# Learned estimates of DFT results for materials that may not exist (not calculations)

Crystal	Symmetry	Case	Method	Remark	Result
Li4 O8 V1 Y3	C2	(110) surface plane	an ML model of the study of adsorption in HSE06+D4 (starting from r2SCAN's structures)	-	adsorption energy of hydrogen from HSE06 with the D4 dispersion correction -0.18 eV
a-Ge43Se39Si18	-	-	ML-r2SCAN+rVV10	a learned potential made the glass	Young's modulus of elasticity 40.4 GPa
Ba1 F1 H1 Se1	Amm2	-	ML-HSE06 hybrid DFT	-	estimated E_gap 3.66 eV
Bi1 Na1 O2	C2/c	-	ML-r2SCAN meta-GGA	-	mh 0.73 mₑ
tetragonal CuAlSe2(110) on cubic CaTe(100)	-	-	ML-r2SCAN+rVV10 with HSE06 band edges	-	valence band offset (CuAlSe2 relative to CaTe) -0.28 eV
Ta5Rh4Ge4	I4/mmm	-	ML-DFT (PBEsol)	-	estimated E_gap 0.00 eV
Ga1 O3 V1	R3c	-	ML-HSE06 hybrid DFT	-	formation enthalpy -2.29 eV/atom
a-Al2O3-SiO2-TiO2 (molar ratio 42.9:32.9:24.3)	-	-	ML-r2SCAN meta-GGA	a learned potential made the glass	dielectric constant κ (static) 8.9
Ba4 Pt1 Se3	Pm-3m	-	ML-HSE06 hybrid DFT	-	estimated E_gap 2.64 eV
Al8 Fr1 Li3 P4 Te8	P1	-	ML-HSE06 hybrid DFT	-	estimated E_gap 2.19 eV
Ba4 Ga3 Mg4 Zn10	R-3m	-	ML-r2SCAN meta-GGA	-	Drude plasma frequency 3.27 eV
LaLu2H3O3	P-6	-	ML-HSE06 hybrid DFT	-	estimated E_gap 4.39 eV
HoSc2Ta3N6	P63/mcm	(11-22) surface	ML-r2SCAN meta-GGA	-	surface energy per unit area 2.39 J m⁻²
Ag2 C1 Cs4 P2 Se15	P-1	-	ML-HSE06 hybrid DFT	-	estimated E_gap 1.96 eV
Ba1 Bi3 I1 O4 Se1	Pm	bismuth on the iodine site, in the growth that favours it most	ML-r2SCAN with HSE06 band edges	further charges may be stable	E_form (EF at midgap) 1.37 eV
a-Ge31Te27S18Si13Sb11	-	-	an ML model of a learned potential	-	density 4.34 g/cm³
a-Si0.71Nb0.29O1.67N0.32	-	-	ML-r2SCAN meta-GGA	a learned potential made the glass	dielectric constant κ (static) 7.46
YIr2 deposited on AlSb(110)	-	-	ML-r2SCAN with HSE06 band edges	this method failed a lab check	n-type Schottky barrier 0.84 eV
Ga7 Ni9	P4mm	(101) surface plane	ML-RPBE	-	RPBE-calculated hydrogen adsorption energy ΔE_H* -0.48 eV
TiSc7O12	P1	-	ML-r2SCAN+U	without LO-TO splitting	highest phonon wavenumber at q = 0 (without LO–TO splitting) 673 cm⁻¹
Br4 Fr1 Nb1 O1	C2	-	ML-r2SCAN+rVV10	-	modulus of elasticity in shear 9.8 GPa
Mg4 N8 Nb3 V1	R-3m	-	ML-r2SCAN meta-GGA	-	Drude plasma frequency 3.13 eV
Ba0.5Sr0.5HfO3/Sr0.5Pb0.5TiO3 on LaScO3(001)	-	-	an ML model of a dielectric-dependent hybrid+SOC	this method failed a lab check	valence band offset (Ba0.5Sr0.5HfO3 relative to Sr0.5Pb0.5TiO3) -1.38 eV
amorphous La69B28Ta3 alloy	-	-	ML-r2SCAN meta-GGA	a learned potential made the glass; the modulus is about 15% above a fully relaxed glass's	Young's modulus of elasticity 32.5 GPa